Estimated by a model fitted to DFT

{"compound": "rhombohedral PdCoO2(01-15) on a tetragonal YB4(100) substrate", "method": "ML-estimated r²SCAN+rVV10", "work per unit area to separate the interface into two free surfaces [J/m²]": 2.99}
{"compound": "P4/mbm KAlF4(001) on P-31m CdAs2O6(10-12)", "method": "ML-estimated r²SCAN+rVV10", "work per unit area to separate the interface into two free surfaces [J/m²]": 0.36}
{"compound": "film of Ir(001) on Sb2O3(100) (valentinite structure)", "method": "ML-estimated r²SCAN+rVV10", "remark": "this method failed a lab check: a work of adhesion's change between two substrates", "reversible work per unit area to separate the interface into two free surfaces [J/m²]": 1.04}
{"compound": "Cmcm VB(010) on I4/mmm Bi2O2Te(103)", "method": "ML-estimated r²SCAN+rVV10", "remark": "this method failed a lab check: work of separation", "work per unit area to separate the interface into two free surfaces [J/m²]": 2.98}
{"compound": "film of Ta(110) on MoB2(01−12) (rhombohedral MoB2 structure)", "method": "ML-estimated r²SCAN+rVV10", "remark": "this method has passed no lab check, and failed one on pairs that react", "reversible work per unit area to separate the interface into two free surfaces [J/m²]": 5.16}
{"compound": "cubic Ba3SnO(100) on a tetragonal NbP(103) substrate", "method": "ML-estimated r²SCAN+rVV10", "work per unit area to separate the interface into two free surfaces [J/m²]": 1.75}
{"compound": "P-6m2 TaN(10-11) on I4/m Nb5Te4(110)", "method": "ML-estimated r²SCAN+rVV10", "work per unit area to separate the interface into two free surfaces [J/m²]": 2.04}
{"compound": "CsCl-type HoHg(100) on a β-W(110) substrate", "method": "ML-estimated r²SCAN+rVV10", "work per unit area to separate the interface into two free surfaces [J/m²]": 3.74}
{"compound": "tetragonal SrGa4(103) on a CsCl-type ThTe(100) substrate", "method": "ML-estimated r²SCAN+rVV10", "work per unit area to separate the interface into two free surfaces [J/m²]": 2.37}
{"compound": "trigonal MgBr2(0001) on a rhombohedral RbHoS2(11-20) substrate", "method": "ML-estimated r²SCAN+rVV10", "work per unit area to separate the interface into two free surfaces [J/m²]": 0.22}
{"compound": "D03 Fe3Al(100) on a tetragonal ZnGeAs2(100) substrate", "method": "ML-estimated r²SCAN+rVV10", "remark": "this method failed a lab check: work of separation", "work per unit area to separate the interface into two free surfaces [J/m²]": 2.46}
{"compound": "rhombohedral Bi(01-12) on a cubic GaP(110) substrate", "method": "ML-estimated r²SCAN+rVV10", "remark": "this method failed a lab check: work of separation", "work per unit area to separate the interface into two free surfaces [J/m²]": 0.71}
{"compound": "bcc Li(100) on a D0a TaNi3(010) substrate", "method": "ML-estimated r²SCAN+rVV10", "work per unit area to separate the interface into two free surfaces [J/m²]": 2.72}
{"compound": "cubic Cs2SnCl6(111) on a rhombohedral Bi2Te3(0001) substrate", "method": "ML-estimated r²SCAN+rVV10", "work per unit area to separate the interface into two free surfaces [J/m²]": 0.21}
{"compound": "film of Rh(001) on LaInO3(001) (orthorhombic perovskite structure)", "method": "ML-estimated r²SCAN+rVV10", "remark": "this method failed a lab check: a work of adhesion's change between two substrates", "reversible work per unit area to separate the interface into two free surfaces [J/m²]": 2.15}
{"compound": "P63/mmc NiSb(0001) on R-3m KLaTe2(10-14)", "method": "ML-estimated r²SCAN+rVV10", "remark": "this method failed a lab check: work of separation", "work per unit area to separate the interface into two free surfaces [J/m²]": 1.34}
{"compound": "β′-TaRu(101) on a tetragonal InGaAs2(112) [zincblende (110)] substrate", "method": "ML-estimated r²SCAN+rVV10", "remark": "this method failed a lab check: work of separation", "work per unit area to separate the interface into two free surfaces [J/m²]": 2.26}
{"compound": "F-43m GaSb(111)A on Fm-3m Mg2Ge(111)", "method": "ML-estimated r²SCAN+rVV10", "work per unit area to separate the interface into two free surfaces [J/m²]": 0.99}
{"compound": "P-62m Pt2Ge(10-10) on P4132 Ta3Al2C(100)", "method": "ML-estimated r²SCAN+rVV10", "work per unit area to separate the interface into two free surfaces [J/m²]": 4.73}
{"compound": "pyrite-type CuS2(110) on a tetragonal BaTiO3(210) substrate", "method": "ML-estimated r²SCAN+rVV10", "remark": "this method failed a lab check: work of separation", "work per unit area to separate the interface into two free surfaces [J/m²]": 0.83}
{"compound": "monoclinic AlNbO4(20-1) on a cubic ZnS(110) substrate", "method": "ML-estimated r²SCAN+rVV10", "work per unit area to separate the interface into two free surfaces [J/m²]": 0.34}
{"compound": "tetragonal TiAl3(001) on a cubic BaSnO3(100) substrate", "method": "ML-estimated r²SCAN+rVV10", "remark": "this method failed a lab check: work of separation", "work per unit area to separate the interface into two free surfaces [J/m²]": 2.52}
{"compound": "film of Ag(001) on Si-terminated Mo3Si(110) (A15 structure)", "method": "ML-estimated r²SCAN+rVV10", "remark": "this method has passed no lab check, and failed one on pairs that react", "reversible work per unit area to separate the interface into two free surfaces [J/m²]": 2.15}
{"compound": "Pm-3m ZrRh3(111) on P63/mmc Al5C3N(0001)", "method": "ML-estimated r²SCAN+rVV10", "remark": "this method failed a lab check: work of separation", "work per unit area to separate the interface into two free surfaces [J/m²]": 2.46}
{"compound": "rhombohedral LaCuO3(01-12) on a columbite CaNb2O6(100) substrate", "method": "ML-estimated r²SCAN+rVV10", "remark": "this method failed a lab check: work of separation", "work per unit area to separate the interface into two free surfaces [J/m²]": 1.37}
{"compound": "tetragonal ZnSiAs2(110) on a cubic Li2S(110) substrate", "method": "ML-estimated r²SCAN+rVV10", "work per unit area to separate the interface into two free surfaces [J/m²]": 1.12}
{"compound": "P63/mmc Pt2B(0001) on Pm-3m ZrIr3(111)", "method": "ML-estimated r²SCAN+rVV10", "work per unit area to separate the interface into two free surfaces [J/m²]": 4.17}
{"compound": "cubic Ti2C(100) on an orthorhombic YF3(010) substrate", "method": "ML-estimated r²SCAN+rVV10", "remark": "this method failed a lab check: work of separation", "work per unit area to separate the interface into two free surfaces [J/m²]": 0.82}
{"compound": "P63/mmc Mo2GaC(0001) on Pm-3m HfIr3(111)", "method": "ML-estimated r²SCAN+rVV10", "work per unit area to separate the interface into two free surfaces [J/m²]": 5.65}
{"compound": "zinc-blende BeTe(100) on a tetragonal InGaSb2(001) [zincblende (100)] substrate", "method": "ML-estimated r²SCAN+rVV10", "work per unit area to separate the interface into two free surfaces [J/m²]": 0.84}
{"compound": "rhombohedral KYS2(10-14) on an orthorhombic P2O5(100) substrate", "method": "ML-estimated r²SCAN+rVV10", "work per unit area to separate the interface into two free surfaces [J/m²]": 0.3}
{"compound": "trigonal SrMg2Sb2(10-11) on an orthorhombic Si2N2O(010) substrate", "method": "ML-estimated r²SCAN+rVV10", "work per unit area to separate the interface into two free surfaces [J/m²]": 1.67}